Machine-learning estimates, not calculations

TaC, Ge on the Ta site paired with a Ta vacancy, rock-salt / surrogate r2SCAN / activation energy for migration 4.33 eV
bulk 2H-MoS2, Ge occupying one Mo site adjacent to the Ca_Mo substitutional defect / estimated HSE06 / energy lowering upon pairing, Ca_Mo(-2) + Ge_Mo(-1) → Ca_Mo–Ge_Mo(-3) -0.38 eV
zinc-blende BN, Sr on B's site next to interstitial O / ML-HSE06 / binding energy (positive if they attract) (Sr_B(+1) + O_i(0) + h⁺ → Sr_B–O_i(+2)) 1.69 eV
monoclinic ZrO2 (space group P21/c), substitutional Ca on the Zr site adjacent to Hf substituting for Zr / ML-estimated HSE06 / binding energy with pair and constituents neutral 0.02 eV
zinc-blende SiGe, Lu at a site normally held by Ge and Be on the Si sublattice on neighbouring sites, an ordered alloy / ML-predicted HSE06 / binding energy (positive if they attract) (between neutral defects) 1.49 eV
wurtzite AlN, Mn on Al's site next to interstitial Al / surrogate HSE06 / binding energy of the complex formed via Mn_Al(-1) + Al_i(-1) → Mn_Al–Al_i(-2) 1.34 eV
α-Al2O3, nearest-neighbour configuration of Fe occupying one Al site and a single Hf atom replacing Al / ML-predicted HSE06 / binding energy of the pair in charge state -2 1.17 eV
baddeleyite-type HfO2, complex of substitutional Se on the O sublattice and interstitial Li / ML-predicted HSE06 (remark: shallow levels aren't counted) / thermodynamic +3/+1 level above the valence band 1.67 eV
fluorite CaF2, Ge_Ca-Cr_i pair / ML-predicted HSE06 (remark: shallow levels aren't counted) / thermodynamic +1/0 level above the valence band 5.92 eV
wurtzite GaN, nearest-neighbor pair of a W atom occupying a Ga site and Mn at a Ga site / ML-predicted HSE06 / binding energy for E_F pinned at the valence band's top -1.05 eV
HfZrO4 (space group Pc), complex of In at a Zr site and Ti at a Hf site, an ordered alloy / ML-predicted HSE06 / neutral binding energy 0.2 eV
crystalline InGaZnO4, with Ga and Zn ordered in rows, Ga monovacancy as a nearest neighbour of Sn at a site normally held by Zn / surrogate HSE06 / energy lowering upon pairing, Sn_Zn(+2) + v_Ga(-3) → Sn_Zn–v_Ga(-1) 2.34 eV
rhombohedral perovskite LaAlO3, nearest-neighbour configuration of interstitial H and P on the La sublattice / ML-estimated HSE06 (remark: shallow levels aren't counted) / location of ε(-1/-3) above the valence band edge 4.4 eV
SiC (space group F-43m), F migration by the vacancy mechanism, 3C, on Si's site, paired with a vacancy of Si, charge -2 / ML-r2SCAN / hopping barrier for long-range diffusion 5.08 eV
zinc-blende ZnS, copper replacing a zinc atom paired with an extra, interstitial chromium atom / surrogate HSE06 / energy released by the reaction Cu_Zn(-1) + Cr_i(+1) → Cu_Zn–Cr_i(0) 0.92 eV
TiO2 (space group I41/amd), Zn_Ti with a neighbouring V_Ti carrying total charge -6, anatase / estimated r2SCAN / long-range migration barrier 2.06 eV
In2O3 (space group Ia-3), Re migration by the interstitial mechanism, bixbyite, charge +2 / estimated HSE06 / long-range migration barrier 1.94 eV
zinc-blende GaSb, Ga replacing a Sb atom paired with Re replacing a Ga atom / surrogate HSE06 (remark: shallow levels aren't counted) / transition level above valence band (-1/-2) 0.68 eV
bixbyite Y2O3, Zn occupying one Y site immediately neighbouring a single Ge atom replacing Y / surrogate HSE06 (remark: shallow levels aren't counted) / -3/-4 thermodynamic level (from VBM) 5.53 eV
hafnon, HfSiO4, Y_Si substitutional defect with F substituting for O as its nearest neighbour / ML-estimated HSE06 (remark: shallow levels aren't counted) / charge transition level (+1/0) below the conduction band minimum 6.46 eV
bulk 2H-WSe2, Zn_W-V_Se complex / ML-HSE06 (remark: shallow levels aren't counted) / thermodynamic charge transition level (-2/-3) from the valence band 1.38 eV
β-Si3N4 (space group P63/m), nearest-neighbour pair of an extra Be atom between lattice sites and Nb on the Si sublattice / surrogate HSE06 (remark: shallow levels aren't counted) / +3/+2 level, VBM-referenced 1.75 eV
germanium, P on the Ge site next to interstitial Cr / ML-HSE06 (remark: shallow levels aren't counted) / +2/+1 charge-state transition energy above the VBM 0.26 eV
α-quartz SiO2 (space group P3221), C_O-Be_i complex / estimated HSE06 / energy lowering upon pairing, C_O(-1) + Be_i(0) → C_O–Be_i(-1) 2.58 eV
cubic GaAs, Al atom occupying a Ga site next to Ga replacing an As atom / ML-predicted HSE06 (remark: shallow levels aren't counted) / thermodynamic charge transition level (-1/-2) from the valence band 0.87 eV
rutile SnO2, Lu interstitial in charge state +3 / ML-r2SCAN / migration barrier 1.51 eV
silicon, Te_Si-Cr_i pair / ML-HSE06 (remark: shallow levels aren't counted) / +2/+1 ionization level above the VBM 0.47 eV
α-quartz GeO2, Ga on Ge's site next to interstitial Cl / ML-HSE06 (remark: shallow levels aren't counted) / location of ε(-1/-2) above the valence band edge 4.47 eV
hexagonal La2O3, complex of a chlorine atom at an interstitial site and interstitial nitrogen / estimated HSE06 (remark: shallow levels aren't counted) / location of ε(+3/+2) above the valence band edge 1.6 eV
MgO (space group Fm-3m), interstitial As atoms in charge state +5, rock-salt / estimated r2SCAN / long-range migration barrier 3.11 eV
zinc-blende ZnTe, V_Te defect as a nearest neighbour of Sn substituting for Zn / ML-predicted HSE06 / neutral binding energy 0.9 eV
2H-WS2 (space group P63/mmc), N_S-Zn_W complex / ML-predicted HSE06 (remark: shallow levels aren't counted) / energy of the 0/-1 transition above the valence band top 0.24 eV